These calculated values have been blurred a little, so none is exact.

Density functional theory with approximate r2SCAN puts the ε(0/-) − E_v for a Ti dopant on a Mg site neighboring a F dopant on an O site in rock salt MgO (remark: at or just beyond a band edge in HSE06) at 5.99 eV.
The conduction-band edge of ZrO2 above that of BaAl2Te4 obtained with approximate r²SCAN+rVV10 with HSE06 band edges for P21/c ZrO2(110) on P4/nbm BaAl2Te4(100) is about 2.7 eV.
Turning to a vacant Al site neighboring a Ga dopant on an Al site in theta-Al2O3 (C2/m) (remark: Ga_Al–v_Al(-3) may not be converged; v_Al(-3) may not be converged), the approximate PBE0 complex binding energy (Ga_Al^0 + Va_Al^3- -> (Ga_Al-Va_Al)^3-, energy released on pairing) amounts to 0.4 eV.
For reference, the approximate HSE06 change in the band discontinuities (Si0.75Ge0.25 minus silicon) for Pb_Ge or Pb_Si at the Si0.75Ge0.25/Si(110) interface (1.19 x 10^14 cm^-2) (remark: the alloy is an ordered stand-in) is 0.0 eV.
